## amorphous Si22.8Mg18.7O46.8N11.7
ML-HSE06 results
remark: a learned potential made the glass
estimated electronic band gap taking tail states into account: 4.4 eV

## Ni2As3Se (Pm)
ML-r2SCAN results
shear modulus G: 60 GPa

## V4Fe8Ga3Si (211) surface (Pm-3m)
ML-r2SCAN results
γ_surf: 2.5 J m⁻²

## amorphous bismuth strontium potassium oxide (Bi0.68Sr0.17K0.15O1.265)
ML-r2SCAN+rVV10 results
remark: a learned potential made the glass
formation energy E_f: -1.6 eV/atom

## NaAg3Bi4O8 (110) surface (P-1)
an ML model of the study of adsorption in HSE06+D4 (starting from r2SCAN+rVV10's structures) results
E_ads(S) from HSE06+D4: 0.5 eV

## BiIn2Te4 (R-3m)
ML-rev-vdW-DF2 results
formation energy from the elements: -0.2 eV/atom

## Al3Sc(111)/4H-structured SiC(10−10) stack
ML-r2SCAN+rVV10 with HSE06 band edges results
Schottky barrier to the conduction band: 1.5 eV

## amorphous hafnium zinc silicon oxide (Hf0.73Zn0.14Si0.13O1.86)
ML-r2SCAN with HSE06's shift results
remark: a learned potential made the glass; this method failed a lab check
estimated E_Tauc: 5.4 eV

## Zr3Pd2Cd2 (Cmmm)
ML-r2SCAN results
shear modulus G: 39 GPa

## K3Tb3In2Se8 (Cc), (221) surface, from the bulk band edges
ML-r2SCAN+rVV10 results
remark: 4f levels left out
ionization potential: 4.7 eV

## CsRh4Mg3 (P4/mmm)
ML-r2SCAN+rVV10 results
estimated energy band gap: 0.0 eV

## Ta32CoSi12Rh3 (P2/m)
ML-vdW-DF-cx results
formation energy from the elements: -0.5 eV/atom